compound & space group & system & theory & remark & result \\
\hline
Nb$_{3}$Sn(100)/CsAu(110) junction & - & - & ML-r²SCAN+rVV10 & this method failed a lab check & separation work 1.4 J m-2 \\
TiS2 & P42/m & (001) surface, from the bulk band edges & ML-r²SCAN+rVV10 & - & E$_{vac}$ − E$_{VBM}$ 6.2 eV \\
monoclinic Ta$_{2}$Hg$_{9}$ intermetallic & P2$_{1}$/c, monoclinic & (111)-oriented surface & ML-r²SCAN & - & work function 4.1 eV \\
Sb$_{12}$Te$_{52}$Se$_{36}$ glass & - & - & an ML model of a learned potential & - & ρ$_{mass}$ 5.4 g cm⁻³ \\
ZnTe/CdMgS (81.25% Cd) heterostructure, pseudomorphic on GaAs(001) & - & - & ML-HSE06 + SOC & this method failed a lab check & valence-band edge of the first layer above that of the second layer 1.8 eV \\
orthorhombic La$_{2}$AuGa$_{3}$ intermetallic & Fmmm, orthorhombic & - & ML-r²SCAN & - & E$_{form}$ -0.8 eV atom⁻¹ \\
triclinic C$_{20}$H$_{18}$BaN$_{8}$O$_{10}$ & P$\bar{1}$, triclinic & - & ML-HSE06 & - & predicted energy band gap 3.7 eV \\
R-3m KYS2(10-14) on P-62m CaP(10-10) & - & - & ML-r²SCAN+rVV10 & this method failed a lab check & separation work 0.9 J m-2 \\
NaTaO3/CaSnO3 on BiGa0.75Sc0.25O3(001) & - & - & an ML model of a dielectric-dependent hybrid + SOC & this method failed a lab check & conduction-band edge of the second layer above that of the first layer 0.3 eV \\
MgS0.5Se0.5/Si0.03125Ge0.96875 on Si0.75Ge0.25(001) & - & - & ML-HSE06 + SOC & this method failed a lab check & conduction-band edge of the second layer above that of the first layer -0.3 eV \\
monoclinic lanthanum scandium aluminum oxide (La$_{2}$ScAlO$_{6}$) & P2$_{1}$/c, monoclinic & Zr substitutional on Sc (Zr$_{Sc}$), growth conditions most conducive to defect formation & ML-r²SCAN with HSE06 band edges & further charges may be stable & formation energy with the Fermi level at midgap -1.0 eV \\
GaSb/InGaP (75% In) heterostructure, pseudomorphic on GaSb(001) & - & - & ML-HSE06 + SOC & this method failed a lab check & valence-band edge of the first layer above that of the second layer 0.7 eV \\